Surrogate-model predictions

{"formula": "wurtzite GaN", "sg": "P63mc", "case": "Cd on Ga's site next to Na on Ga's site", "xc": "ML-HSE06 hybrid DFT", "pair binding energy for Cd_Ga⁻ + Na_Ga⁰ -> (Cd_Ga-Na_Ga)⁻ (positive means attraction) [eV]": 0.31}
{"formula": "alpha-alumina", "sg": "#167", "case": "Zn-Sb pair (Zn_Al–Sb_Al)", "xc": "ML-predicted HSE06 hybrid DFT", "pair binding energy for Sb_Al²⁻ + Zn_Al⁻ -> (Sb_Al-Zn_Al)³⁻ (positive means attraction) [eV]": -0.55}
{"formula": "monoclinic HfO2", "sg": "P21/c", "case": "C on O's site next to Na on Hf's site", "xc": "ML-estimated HSE06 hybrid DFT", "pair binding energy for neutral pair from neutral constituents (positive means attraction) [eV]": 7.9}
{"formula": "wurtzite AlN", "sg": "P63mc", "case": "Cl on N's site next to Zn on Al's site", "xc": "surrogate HSE06 hybrid DFT", "pair binding energy for Cl_N²⁺ + Zn_Al⁻ -> (Cl_N-Zn_Al)⁺ (positive means attraction) [eV]": 1.75}
{"formula": "wurtzite beryllium oxide", "case": "Ge-Cl pair (Ge_Be–Cl_O)", "xc": "ML-HSE06 hybrid DFT", "pair binding energy for Cl_O⁺ + Ge_Be²⁺ -> (Cl_O-Ge_Be)³⁺ (positive means attraction) [eV]": -1.42}
{"formula": "C", "sg": "Fd-3m", "case": "In on C's site next to Sn on C's site", "xc": "estimated HSE06 hybrid DFT", "pair binding energy for neutral pair from neutral constituents (positive means attraction) [eV]": -0.02}
{"formula": "zinc-blende Si₀.₅Ge₀.₅", "sg": "#216", "case": "Si-Au pair (Siᵢ–Au_Ge), long-range-ordered alloy", "xc": "ML-HSE06 hybrid DFT", "pair binding energy for n-type limit, E_F = E_c (positive means attraction) [eV]": 1.71}
{"formula": "hexagonal lanthanum oxide", "sg": "#164", "case": "Cl-Ba pair (Cl_O–Ba_La)", "xc": "estimated HSE06 hybrid DFT", "pair binding energy for Ba_La⁻ + Cl_O⁺ -> (Ba_La-Cl_O)⁰ (positive means attraction) [eV]": 0.39}
{"formula": "monoclinic ZrO2", "sg": "P21/c", "case": "vacancy of O next to a vacancy of Zr", "xc": "ML-HSE06 hybrid DFT", "pair binding energy for neutral pair from neutral constituents (positive means attraction) [eV]": 5.96}
{"formula": "wurtzite zinc oxide", "sg": "#186", "case": "K-C pair (Kᵢ–C_O)", "xc": "ML-HSE06 hybrid DFT", "pair binding energy for C_O⁴⁺ + Kᵢ⁺ -> (C_O-Kᵢ)⁵⁺ (positive means attraction) [eV]": -1.13}
{"formula": "alpha-quartz SiO2", "sg": "P3221", "case": "Cd on Si's site next to a vacancy of Si", "xc": "estimated HSE06 hybrid DFT", "pair binding energy for Cd_Si⁻ + V_Si⁰ -> (Cd_Si-V_Si)⁻ (positive means attraction) [eV]": 2.73}
{"formula": "cubic aluminum arsenide", "case": "vacancy-S pair (V_Al–S_As)", "xc": "surrogate HSE06 hybrid DFT", "pair binding energy for neutral pair from neutral constituents (positive means attraction) [eV]": 2.44}
{"formula": "2H-MoS2", "sg": "P63/mmc", "case": "La on Mo's site next to Se on S's site", "xc": "ML-predicted HSE06 hybrid DFT", "pair binding energy for La_Mo⁺ + Se_S⁰ -> (La_Mo-Se_S)⁺ (positive means attraction) [eV]": 0.12}
{"formula": "zinc-blende gallium antimonide", "sg": "#216", "case": "N-La pair (N_Sb–La_Ga)", "xc": "ML-HSE06 hybrid DFT", "pair binding energy for neutral pair from neutral constituents (positive means attraction) [eV]": 0.81}
{"formula": "zinc-blende ZnS", "sg": "F-43m", "case": "N on S's site next to N on S's site", "xc": "ML-estimated HSE06 hybrid DFT", "pair binding energy for N_S⁰ + N_S⁺ -> (N_S-N_S)⁺ (positive means attraction) [eV]": 1.26}
{"formula": "bixbyite scandium oxide", "case": "Sb-Ga pair (Sb_Sc–Ga_Sc)", "xc": "ML-estimated HSE06 hybrid DFT", "pair binding energy for Ga_Sc²⁻ + Sb_Sc²⁻ -> (Ga_Sc-Sb_Sc)⁴⁻ (positive means attraction) [eV]": -0.35}
{"formula": "diamond cubic silicon", "case": "Si-Cu pair (Siᵢ–Cuᵢ)", "xc": "ML-HSE06 hybrid DFT", "pair binding energy for Cuᵢ⁰ + Siᵢ⁰ -> (Cuᵢ-Siᵢ)⁰ (positive means attraction) [eV]": 1.43}
{"formula": "fluorite ceria", "case": "Li-vacancy pair (Liᵢ–V_Ce)", "xc": "ML-HSE06 hybrid DFT", "pair binding energy for neutral pair from neutral constituents (positive means attraction) [eV]": 3.81}
{"formula": "4H-silicon carbide", "sg": "#186", "case": "S-Ag pair (S_C–Ag_Si)", "xc": "estimated HSE06 hybrid DFT", "pair binding energy for Ag_Si⁰ + S_C²⁺ -> (Ag_Si-S_C)²⁺ (positive means attraction) [eV]": 0.89}
{"formula": "B1 magnesium oxide", "case": "Ca-C pair (Ca_Mg–C_O)", "xc": "ML-HSE06 hybrid DFT", "pair binding energy for C_O⁶⁺ + Ca_Mg⁰ -> (C_O-Ca_Mg)⁶⁺ (positive means attraction) [eV]": 0.01}
{"formula": "diamond-cubic germanium", "sg": "#227", "case": "O-Bi pair (O_Ge–Bi_Ge)", "xc": "surrogate HSE06 hybrid DFT", "pair binding energy for Bi_Ge⁺ + O_Ge⁻ -> (Bi_Ge-O_Ge)⁰ (positive means attraction) [eV]": 1.42}
{"formula": "zinc-blende gallium arsenide", "sg": "#216", "case": "Ge-Cu pair (Ge_Ga–Cu_Ga)", "xc": "ML-HSE06 hybrid DFT", "pair binding energy for Cu_Ga⁻ + Ge_Ga⁺ -> (Cu_Ga-Ge_Ga)⁰ (positive means attraction) [eV]": 0.35}
{"formula": "monoclinic ordered Hf₀.₅Zr₀.₅O₂", "sg": "#7", "case": "Te-N pair (Te_O–N_O), long-range-ordered alloy", "xc": "ML-estimated HSE06 hybrid DFT", "pair binding energy for N_O⁻ + Te_O²⁻ -> (N_O-Te_O)³⁻ (positive means attraction) [eV]": 0.06}
{"formula": "tetragonal HfSiO₄ (hafnium silicate)", "sg": "#141", "case": "Si-Sb pair (Si_Hf–Sb_Hf)", "xc": "surrogate HSE06 hybrid DFT", "pair binding energy for Sb_Hf⁺ + Si_Hf⁰ -> (Sb_Hf-Si_Hf)⁺ (positive means attraction) [eV]": 0.15}